| Formula | Symmetry | Method | Result |
|---|---|---|---|
| Mg₃P₈Pt₂₁ | P6/mmm | ML-DFT-r2SCAN | constant-volume specific heat (Cv, 298 K) 0.167 kJ/(kg K) |
| Na5Al2Ga3Pd3Pb2O20 | R3 | ML-DFT-r2SCAN | Fröhlich α (holes) 4.7 |